Estimates, from a fitted model

# ML-estimated bandgap [eV]; ML-estimated enthalpy of formation [eV/atom]; ML-estimated atomic volume Ω [Å³]; ML-estimated Debye θ [K]; ML-estimated low-frequency dielectric constant
NaSiS5 = 2.98 -0.72 23.2 257 7.5
LaRh0.94Ti0.06O3 = 1.29 -2.51 12.39 395 18.4
KTl0.2Cu1.8BiS3 = 1.20 -0.57 22.6 217 26.0
K2Rb2Si2As2S3 = 2.17 -0.98 29.4 193 8.6
MgHgO2 = 3.24 -1.74 13.09 281 8.2
Na2Ga2GeS5.98O0.02 = 3.29 -0.99 23.3 251 8.3
KB3As2S10 = 2.75 -0.51 22.2 233 8.6
Li0.3Na0.7AsSe2 = 1.70 -0.61 24.7 192 17.0